Approximate values from a learned model

With ML-r2SCAN+rVV10, we obtain for AgMg(110) on NaTaO3(120) (orthorhombic perovskite structure) (remark: this method failed a lab check) a work of separation of 0.82 J/m².
Calculations on a film of TiN(001) on MgWO$_4$(−111) with ML-r2SCAN+rVV10 (remark: this method failed a lab check) yield a work of separation of 1.10 J/m².
With ML-r2SCAN+rVV10, we obtain for Pb(001) on B-ended Ta2B(001) (CuAl2 structure) (remark: this method failed a lab check) a work of separation of 1.67 J/m².
With ML-r2SCAN+rVV10, we obtain for Cu3Au(111) on AlN(11−20) (wurtzite structure) (remark: this method failed a lab check) a work of separation of 1.70 J/m².
Calculations on a film of Os(0001) on RhSi(110) with ML-r2SCAN+rVV10 (remark: this method failed a lab check) yield a work of separation of 4.02 J/m².
Calculations on a film of Sn(100) on NaCl(110) with ML-r2SCAN+rVV10 (remark: this method failed a lab check) yield a work of separation of 0.30 J/m².
Calculations on a film of Rh(001) on NbC(110) with ML-r2SCAN+rVV10 (remark: this method failed a lab check) yield a work of separation of 5.07 J/m².
With ML-r2SCAN+rVV10, we obtain for a film of Pd(001) on OsB$_2$(110) (remark: this method failed a lab check) a work of separation of 4.15 J/m².
With ML-r2SCAN+rVV10, we obtain for a film of Sb(0001) on HfC(001) (remark: this method failed a lab check) a work of separation of 0.70 J/m².
Calculations on a film of La(111) on B-terminated AlB$_2$(0001) with ML-r2SCAN+rVV10 (remark: this method failed a lab check) yield a work of separation of 3.90 J/m².
Calculations on a film of Pb(001) on Y$_2$Si$_2$O$_7$(110) with ML-r2SCAN+rVV10 (remark: this method failed a lab check) yield a work of separation of 0.42 J/m².
Calculations on a film of Sr(001) on MoN(0001) with ML-r2SCAN+rVV10 (remark: this method failed a lab check) yield a work of separation of 2.36 J/m².
With ML-r2SCAN+rVV10, we obtain for Fe(110) on OsB2(110) (ruthenium diboride structure) (remark: this method failed a lab check) a work of separation of 4.65 J/m².
With ML-r2SCAN+rVV10, we obtain for a film of Au(111) on TiB(210) (remark: this method failed a lab check) a work of separation of 3.13 J/m².
Calculations on a film of La(001) on zinc blende-structured BN(110) with ML-r2SCAN+rVV10 (remark: this method failed a lab check) yield a work of separation of 1.80 J/m².
With ML-r2SCAN+rVV10, we obtain for a film of Ca(001) on SnO$_2$(100) (remark: this method failed a lab check) a work of separation of 3.47 J/m².
Calculations on a film of In(101) on Ta-terminated Ta$_2$AlC(0001) with ML-r2SCAN+rVV10 (remark: this method failed a lab check) yield a work of separation of 3.16 J/m².
With ML-r2SCAN+rVV10, we obtain for a film of Cd(0001) on Sr-terminated SrVO$_3$(001) (remark: this method failed a lab check) a work of separation of 0.71 J/m².
With ML-r2SCAN+rVV10, we obtain for a film of Ru(0001) on W-terminated W$_2$B(001) (remark: this method failed a lab check) a work of separation of 6.14 J/m².
With ML-r2SCAN+rVV10, we obtain for V(110) on In2O3(0001) (corundum structure) (remark: this method failed a lab check) a work of separation of 3.09 J/m².
With ML-r2SCAN+rVV10, we obtain for a film of Ru(0001) on NaF(110) (remark: this method failed a lab check) a work of separation of 0.63 J/m².
Calculations on a film of Ag(111) on NbB(111) with ML-r2SCAN+rVV10 (remark: this method failed a lab check) yield a work of separation of 2.50 J/m².
With ML-r2SCAN+rVV10, we obtain for a film of TiN(001) on SnO$_2$(110) (remark: this method failed a lab check) a work of separation of 1.74 J/m².
With ML-r2SCAN+rVV10, we obtain for a film of K(110) on VB(111) (remark: this method failed a lab check) a work of separation of 1.16 J/m².